amorphous Ta0.7Hf0.18Sc0.12O2.29 | ML-DFT (r2SCAN) (remark: a learned potential made the glass) | static relative permittivity: 18.6
amorphous silicon magnesium zirconium oxynitride (Mg/(Si+Mg+Zr) = 0.32, Zr/(Si+Mg+Zr) = 0.14, N/(N+O) = 0.23) | ML-DFT (r2SCAN) (remark: a learned potential made the glass) | static relative permittivity: 9.3
amorphous C0.57Nb0.43 (2.469 g/cc) | ML-DFT (r2SCAN) (remark: a learned potential made the glass) | static relative permittivity: 16.6
amorphous aluminum barium oxynitride (Ba/(Al+Ba) = 0.31, N/(N+O) = 0.33) | ML-DFT (r2SCAN) (remark: a learned potential made the glass) | static relative permittivity: 11.9
amorphous Ga0.55Al0.37In0.08O1.5 | ML-DFT (r2SCAN) (remark: a learned potential made the glass) | static relative permittivity: 10.6
amorphous Al0.68B0.17Si0.15O1.57 | ML-DFT (r2SCAN) (remark: a learned potential made the glass) | static relative permittivity: 6.86
amorphous Hf0.93Lu0.05La0.02O1.96 | ML-DFT (r2SCAN) (remark: a learned potential made the glass) | static relative permittivity: 19.1
amorphous La50Ni50 oxide | ML-DFT (r2SCAN) (remark: a learned potential made the glass) | static relative permittivity: 20.4
amorphous Ca67Al14Zr15Si4 oxide | ML-DFT (r2SCAN) (remark: a learned potential made the glass) | static relative permittivity: 13.9
amorphous aluminum silicon yttrium oxynitride (Si/(Al+Si+Y) = 0.14, Y/(Al+Si+Y) = 0.11, N/(N+O) = 0.41) | ML-DFT (r2SCAN) (remark: a learned potential made the glass) | static relative permittivity: 10.3
amorphous In0.74Sn0.13Ta0.13O1.69 | ML-DFT (r2SCAN) (remark: a learned potential made the glass) | static relative permittivity: 17.1
amorphous Hf0.9Lu0.05P0.05O2 | ML-DFT (r2SCAN) (remark: a learned potential made the glass) | static relative permittivity: 17.8